At the ML-r2SCAN+rVV10 level, Ca2BeBiSb [Cmc21, orthorhombic] shows an electron effective mass m* of 0.38 m_e.

At the ML-r2SCAN+rVV10 level, SrAu2GeS4 [I222] shows an electron effective mass m* of 0.40 m_e.

At the ML-r2SCAN+rVV10 level, C2H10MgN8O4 [P21/c, monoclinic] shows an electron effective mass m* of 7.5 m_e.

According to ML-r2SCAN+rVV10, AgBeGaTe3 [P4/nbm] has an electron effective mass m* of 0.29 m_e.

According to ML-r2SCAN meta-GGA, La6MgGe2S14 [P3] has an electron effective mass m* of 1.08 m_e.

According to ML-r2SCAN+rVV10, K4Ca5Cd2Bi5P [C2/c] has an electron effective mass m* of 0.131 m_e.

According to ML-r2SCAN, without spin-orbit coupling, over all directions, ZnBe4Te5 [I-4, tetragonal] has an electron effective mass m* of 0.41 m_e.

According to ML-HSE06 with spin-orbit coupling where it matters, over all directions, La4Ti12Bi2O33 [C2/c, monoclinic] has an electron effective mass m* of 3.4 m_e.

At the ML-r2SCAN+U level, LiGa4Cu3O9 [C2/m, monoclinic] shows an electron effective mass m* of 2.9 m_e.

According to ML-r2SCAN+rVV10, PtPb7Br2O7 [C2/m, monoclinic] has an electron effective mass m* of 0.51 m_e.

According to ML-r2SCAN+rVV10, Sr4Mg4P5H [I-4, tetragonal] has an electron effective mass m* of 0.71 m_e.

At the ML-r2SCAN meta-GGA level, YAg2GaS4 [P1] shows an electron effective mass m* of 0.33 m_e.

According to ML-r2SCAN meta-GGA, Fe5B12N12Se2S3 [P1] has an electron effective mass m* of 3.4 m_e.

At the ML-r2SCAN, without spin-orbit coupling, over all directions level, magnesium silicon nitride [P3m1, trigonal] shows an electron effective mass m* of 0.33 m_e.

At the ML-r2SCAN+rVV10 level, RbAl2Se4 [P-1] shows an electron effective mass m* of 0.79 m_e.

According to ML-r2SCAN+U+rVV10, CsSr3VCrCl12 [P-1] has an electron effective mass m* of 16.6 m_e.

According to ML-r2SCAN+rVV10, CsRbB2Br8 [P-3, trigonal] has an electron effective mass m* of 0.73 m_e.

According to ML-r2SCAN, without spin-orbit coupling, over all directions, NaBa3NpO6 [R-3c] has an electron effective mass m* of 19.0 m_e.

At the ML-r2SCAN+rVV10 level, RbNaTa2O6 [P-1, triclinic] shows an electron effective mass m* of 1.60 m_e.

According to ML-r2SCAN+rVV10, RbLiHgSe2 [P2/c] has an electron effective mass m* of 0.35 m_e.

According to ML-r2SCAN+rVV10, Y6OsI10 [P-1, triclinic] has an electron effective mass m* of 6.6 m_e.

At the ML-r2SCAN+rVV10 level, Pa2Ag2GeTeO11 [P21, monoclinic] shows an electron effective mass m* of 3.8 m_e.

At the ML-r2SCAN+rVV10 level, BaSr2S3 [P-3m1, trigonal] shows an electron effective mass m* of 0.44 m_e.

At the ML-r2SCAN+rVV10 level, KCdInBr6 [P-31c, trigonal] shows an electron effective mass m* of 0.66 m_e.